Q: What does ML-r²SCAN give for triclinic Mn₂(AsO₄)(OH) (#2)?
A: The r2SCAN band gap before spin-orbit correction is 1.99 eV.

Task: estimate the ML-r²SCAN result for monoclinic RbMgHgBr₄ (#11).
Answer: r2SCAN band gap before spin-orbit correction 2.14 eV

Q: What does ML-r²SCAN give for orthorhombic NaCsZnCl₄ (#74)?
A: The r2SCAN band gap before spin-orbit correction is 5.00 eV.

Q: What does ML-r²SCAN give for monoclinic CsMgPS₃ (#14)?
A: The r2SCAN band gap before spin-orbit correction is 3.01 eV.

Q: What does ML-r²SCAN give for monoclinic Rb₂NaCs₃Cl₆ (#12)?
A: The r2SCAN band gap before spin-orbit correction is 5.55 eV.

Task: estimate the ML-r²SCAN result for triclinic C₈H₆At₂O₂ (#2).
Answer: r2SCAN band gap before spin-orbit correction 2.48 eV

Task: estimate the ML-r²SCAN result for orthorhombic LiLuGeO₄ (#62).
Answer: r2SCAN band gap before spin-orbit correction 4.51 eV

Q: What does ML-r²SCAN give for monoclinic Lu₂Cu₄Hg₃Br₂O₇ (#15)?
A: The r2SCAN band gap before spin-orbit correction is 1.08 eV.

Task: estimate the ML-r²SCAN result for orthorhombic Rb₃HgI₅ (#62).
Answer: r2SCAN band gap before spin-orbit correction 2.41 eV

Task: estimate the ML-r²SCAN result for KCsH2Br4 (I422).
Answer: r2SCAN band gap before spin-orbit correction 5.18 eV

Q: What does ML-r²SCAN give for trigonal Rb₂RuF₆ (#164)?
A: The r2SCAN band gap before spin-orbit correction is 0.82 eV.

Task: estimate the ML-r²SCAN result for trigonal KInThCl₆ (#163).
Answer: r2SCAN band gap before spin-orbit correction 3.79 eV